Estimates, from a fitted model

# ML-estimated fundamental gap [electron-volts]; ML-estimated mean atomic volume [Å³]; ML-estimated linear thermal expansion coefficient [10⁻⁶/K]; ML-estimated static dielectric constant; ML-estimated thermal conductivity [W/(m K)]
Fe2Ni3Ge3O12 2.46 10.34 8.2 11.9 6.2
Zn2.8Cu0.2O4 2.61 11.41 8.0 10.5 8.2
La6In2SiS14 2.69 24.0 11.7 16.8 0.90
Zn4.59GaSn1.41O8 3.04 12.31 5.8 9.8 6.6
EuNb2IS4 0.93 22.7 12.4 14.6 1.72
Ir0.7Co0.3O2 (P42/mnm, #136) 0.73 10.44 5.9 13.7 32.9
Rb3Fe5V6O24 (C2/c, #15) 1.65 14.66 10.7 12.4 2.76
Er0.6Y0.4TeO4Cl 3.67 16.98 11.7 9.5 2.48